{"compound": "Y3Bi2O", "space_group": "P4/nmm", "system": "(101) surface", "method": "ML-DFT-r2SCAN", "surface energy [J/m2]": 0.76}
{"compound": "glassy La–Y–Ga–O (22 at.% La, 9.2 at.% Y, 8.8 at.% Ga and 60 at.% O)", "method": "ML-DFT-r2SCAN", "remark": "a learned potential made the glass", "estimated band gap Eg including band-tail states [eV]": 3.82}
{"compound": "GaInS₁₆W₈", "space_group": "Imm2, orthorhombic", "system": "(100)-oriented surface", "method": "an ML model of the study of adsorption in HSE06 (starting from r2SCAN's structures)", "ΔE_H* (HSE06) [eV]": -0.13}
{"compound": "B₅BeTa₃", "space_group": "R32, rhombohedral", "system": "(0001)-oriented surface", "method": "ML-DFT-r2SCAN", "surface energy [J/m2]": 2.51}